compound & functional & remark & Young's modulus E [GPa] \\
\hline
non-crystalline 68.4SrO–17.1Sc$_2$O$_3$–14.5Al$_2$O$_3$ (mol%) & ML-r2SCAN+rVV10 & a learned potential made the glass & 75 \\
non-crystalline 81.1ZnO–13.7GeO$_2$–5.3B$_2$O$_3$ (mol%) & ML-r2SCAN+rVV10 & a learned potential made the glass & 83 \\
non-crystalline O$_{94}$H$_6$ (2.506 g/cm3) & ML-r2SCAN+rVV10 & a learned potential made the glass & 142 \\
non-crystalline 73.1CaO–19.4GeO$_2$–7.5Bi$_2$O$_3$ (mol%) & ML-r2SCAN+rVV10 & a learned potential made the glass & 65 \\
amorphous Ge14Sn86 & ML-r2SCAN+rVV10 & a learned potential made the glass & 47.9 \\
amorphous Ni74N26 & ML-DFT (r2SCAN) & a learned potential made the glass; the modulus is about 15% above a fully relaxed glass's & 116 \\
non-crystalline Hf$_{0.8}$Sn$_{0.2}$O$_{0.8}$N$_{0.8}$ & ML-r2SCAN+rVV10 & a learned potential made the glass & 154 \\
non-crystalline As$_{36}$Al$_7$Te$_{43}$S$_{14}$ & ML-r2SCAN+rVV10 & a learned potential made the glass & 21.3 \\
non-crystalline 58.7In$_2$O$_3$–28.6MgO–12.7SnO$_2$ (mol%) & ML-r2SCAN+rVV10 & a learned potential made the glass & 113 \\
non-crystalline Al$_{22}$P$_{68}$Ti$_{10}$ & ML-r2SCAN+rVV10 & a learned potential made the glass & 79 \\
non-crystalline In$_{34}$Mg$_{14}$Se$_{52}$ & ML-r2SCAN+rVV10 & a learned potential made the glass & 40.7 \\
non-crystalline Ge$_{30}$As$_{13}$Sb$_{15}$Te$_{42}$ & ML-r2SCAN+rVV10 & a learned potential made the glass & 27.2 \\
amorphous Nb70Ga17Ta9P4 & ML-DFT (r2SCAN) & a learned potential made the glass; the modulus is about 15% above a fully relaxed glass's & 134 \\
non-crystalline 26.2Y$_2$O$_3$–52.3SiO$_2$–8.1Al$_2$O$_3$–13.4HfO$_2$ (mol%) & ML-r2SCAN+rVV10 & a learned potential made the glass & 102 \\
amorphous As4Se74Te22 & ML-r2SCAN+rVV10 & a learned potential made the glass & 13.9 \\
non-crystalline 75.1GeO$_2$–15.6Ga$_2$O$_3$–9.2SnO$_2$ (mol%) & ML-r2SCAN+rVV10 & a learned potential made the glass & 63 \\
non-crystalline B$_{74}$H$_{23}$N$_3$ (1.881 g/cm3) & ML-r2SCAN+rVV10 & a learned potential made the glass & 185 \\
amorphous Hf14As17Te69 & ML-r2SCAN+rVV10 & a learned potential made the glass & 22.8 \\
amorphous In62Sn26Zn12 oxide & ML-r2SCAN+rVV10 & a learned potential made the glass & 112 \\
amorphous Co46Y36W18 oxynitride with 51% N & ML-r2SCAN+rVV10 & a learned potential made the glass & 104 \\
a-Zr$_{25}$Fe$_{46}$Hf$_{18}$Ni$_{11}$ & ML-DFT (r2SCAN) & a learned potential made the glass; the modulus is about 15% above a fully relaxed glass's & 96 \\
non-crystalline Al$_{60}$N$_{32}$O$_8$ (2.454 g/cm3) & ML-r2SCAN+rVV10 & a learned potential made the glass & 207 \\
non-crystalline Si$_{43}$N$_{57}$ (2.440 g/cm3) & ML-r2SCAN+rVV10 & a learned potential made the glass & 248 \\
non-crystalline 45SiO$_2$–30GeO$_2$–25SnO$_2$ (mol%) & ML-r2SCAN+rVV10 & a learned potential made the glass & 63 \\